Calculated results with some random noise added

Formula & Space group & Case & Functional & Remark & Result \\
\hline
wurtzite zinc oxide & P6$_3$mc, hexagonal & Sn on the Zn site adjacent to an O-site vacancy & approximate DFT-HSE06 & - & E$_b$ (n-type limit, E$_F$ = E$_c$, energy released on pairing) 1.06 eV \\
beta-silicon nitride & - & B on the Si site adjacent to C on the Si site & approximate DFT-HSE06 & some electrons of B_Si–C_Si(-4) may be the host's own; B_Si–C_Si(-4) may not be converged; C_Si(-4) can rearrange into a lower defect; some electrons of C_Si(-4) may be the host's own; C_Si(-4) may not be converged & E$_b$ (n-type limit, E$_F$ = E$_c$, energy released on pairing) -1.08 eV \\
HfO2 & Pca21 & Li migration by the interstitial mechanism, polar orthorhombic, charge +1 & approximate DFT-r2SCAN & - & E$_{mig}$ along [0 0 1] 1.36 eV \\
C-type scandium oxide & - & Si on the Sc site adjacent to the H interstitial & approximate DFT-HSE06 & - & E$_b$ (neutral pair from neutral constituents, energy released on pairing) 3.51 eV \\
HfZrO4 & Pc & Ga on Hf's site next to La on Zr's site, an ordered alloy & approximate DFT-HSE06 & - & E$_b$ (Ga$_\text{Hf}$[−1] + La$_\text{Zr}$[−1] -> (Ga$_\text{Hf}$-La$_\text{Zr}$)[−2], energy released on pairing) 0.2 eV \\
wurtzite aluminum nitride & - & Hf$_\text{i}$ diffusion, charge state +4 & approximate DFT-HSE06 & In r2SCAN a form with the displaced host atom further from the guest, or the host further rearranged, lies up to 0.6 eV below the lowest compact form & (0 0 1) in-plane migration barrier 1.98 eV \\
2H-MoS2 & P63/mmc & F on S's site next to Se on S's site & approximate DFT-HSE06 & F_S–Se_S(0) has its parts in two layers & E(+1/0) - E$_{VBM}$ 1.15 eV \\
rutile (titanium dioxide) & - & F on the O site adjacent to F on the O site & approximate DFT-HSE06 & sensitive to the host's soft mode & E$_b$ (neutral pair from neutral constituents, energy released on pairing) 0.15 eV \\
alpha-alumina & - & Ge on the Al site adjacent to the O self-interstitial & approximate DFT-HSE06 & - & E$_b$ (Ge$_\text{Al}$[−1] + O$_\text{i}$[−2] -> (Ge$_\text{Al}$-O$_\text{i}$)[−3], energy released on pairing) -0.34 eV \\
4H-silicon carbide & - & Ti on the Si site adjacent to the C self-interstitial & approximate DFT-HSE06 & - & E(0/−1) - E$_{VBM}$ 2.34 eV \\
rhombohedral perovskite lanthanum aluminate & - & Al-site vacancy & approximate DFT-HSE06 & the host may rearrange around v_Al(+1) & E(+1/0) - E$_{VBM}$ 0.76 eV \\
alpha-quartz silica & - & C on the Si site adjacent to C on the Si site & approximate DFT-HSE06 & - & E$_b$ (C$_\text{Si}$[0] + C$_\text{Si}$[+1] -> (C$_\text{Si}$-C$_\text{Si}$)[+1], energy released on pairing) 1.66 eV \\
hexagonal gallium nitride & - & Li on the Ga site & approximate DFT-HSE06 & - & E(0/−1) - E$_{VBM}$ 0.69 eV \\
ZrO2 & P21/c & Sr migration by the vacancy mechanism, monoclinic, on Zr's site, paired with a vacancy of Zr, charge -6 & approximate DFT-r2SCAN & The guest and the vacancy have formal charges of one sign, so they may repel, and be kept together only by the definition & E$_{mig}$ along [0 1 0] 3.1 eV \\
fluorite calcium fluoride & - & La on the Ca site adjacent to Y on the Ca site & approximate DFT-HSE06 & the host may rearrange around La_Ca–Y_Ca(0) & E(+1/0) - E$_{VBM}$ 8.09 eV \\
zincblende gallium arsenide & - & Cu$_\text{i}$ diffusion, charge state +1 & approximate DFT-r2SCAN & - & E$_{mig}$ for 3D diffusion 0.34 eV \\
cubic gallium phosphide & - & S on the P site adjacent to a P-site vacancy & approximate DFT-HSE06 & the host may rearrange around S_P–v_P(0); S_P–v_P can rearrange into a lower defect; v_P can rearrange into a lower defect & E$_b$ (S$_\text{P}$[+1] + V$_\text{P}$[−1] -> (S$_\text{P}$-V$_\text{P}$)[0], energy released on pairing) 1.14 eV \\
zincblende indium phosphide & F$\bar{4}$3m, cubic & Cd on the In site adjacent to Cd on the In site & approximate DFT-HSE06 & the host may rearrange around Cd_In–Cd_In(0) & E$_b$ (neutral pair from neutral constituents, energy released on pairing) 0.12 eV \\
α-quartz germanium dioxide & P3$_1$21, trigonal & Hf on the Ge site adjacent to Y on the Ge site & approximate DFT-HSE06 & Hf_Ge–Y_Ge(-1) is lower with its parts further apart; Y_Ge can rearrange into a lower defect & E$_b$ (n-type limit, E$_F$ = E$_c$, energy released on pairing) -0.66 eV \\
ZrSiO4 & I41/amd & interstitial H next to interstitial H & approximate DFT-HSE06 & - & E$_b$ (E$_F$ = E$_v$ + E$_g$/2, energy released on pairing) -0.23 eV \\
wurtzite beryllium oxide & - & Li on the Be site adjacent to a Be-site vacancy & approximate DFT-HSE06 & Li_Be–v_Be can rearrange into a lower defect & E$_{CBM}$ - E(0/−1) 8.09 eV \\
cubic zinc sulfide & - & Cl on the S site adjacent to the H interstitial & approximate DFT-HSE06 & - & E$_b$ (n-type limit, E$_F$ = E$_c$, energy released on pairing) 1.23 eV \\
diamond cubic Si & Fd-3m & Al on Si's site next to interstitial C & approximate DFT-HSE06 & Al_Si–C_i can rearrange into a lower defect & E(0/−1) - E$_{VBM}$ 0.4 eV \\
diamond-cubic germanium & Fd$\bar{3}$m, cubic & substitutional As impurity adjacent to a substitutional N impurity & approximate DFT-HSE06 & - & E$_b$ (As$_\text{Ge}$[+1] + N$_\text{Ge}$[−1] -> (As$_\text{Ge}$-N$_\text{Ge}$)[0], energy released on pairing) 0.87 eV \\